Machine-learning estimates, not calculations

P4/mmm FeNi(101) on P63mc GaN(10-10)
functional: ML-predicted r²SCAN+rVV10
remark: this method failed a lab check: work of separation
work of separation: 2.4 J/m²

cubic Pt(111)/cubic Ca3BiN(110) junction
functional: ML-predicted r²SCAN+rVV10
remark: this method failed a lab check: work of separation
work of separation: 1.8 J/m²